Surrogate-model predictions

Formula	Method	Remark	Work per unit area to separate the interface into two free surfaces [J/m^2]
LaRh2(100)/LaN(100)	ML-estimated r2SCAN+rVV10	this method failed a lab check: work of separation	2.3
cubic HfO2(111)/PbF2(111)	ML-estimated r2SCAN+rVV10	-	1.1
TiN(100)/GaF3(10-14)	ML-estimated r2SCAN+rVV10	this method failed a lab check: work of separation	1.2
Fm-3m PtIn2(110) on Cmcm ScGe(001)	ML-estimated r2SCAN+rVV10	-	1.7
Ti5Si4(100)/Pr2O2S(0001)	ML-estimated r2SCAN+rVV10	this method failed a lab check: work of separation	1.7
P-3m1 MgBr2(0001) on R-3c TeO3(10-11)	ML-estimated r2SCAN+rVV10	-	0.2
Pbcn Mo2C(010) on I4/mmm Pt2Si(101)	ML-estimated r2SCAN+rVV10	-	3.7
NbPd3(112)/RbNdS2(10-14)	ML-estimated r2SCAN+rVV10	this method failed a lab check: work of separation	1.2
Ga(111)/Al(100)	ML-estimated r2SCAN+rVV10	-	1.7
CoSi2(111)/Mo5Ge3(110)	ML-estimated r2SCAN+rVV10	-	3.5
ScAuSn(100)/NaBr(100)	ML-estimated r2SCAN+rVV10	-	0.4
Li(100)/Sr2Sn(100)	ML-estimated r2SCAN+rVV10	this method failed a lab check: work of separation	0.8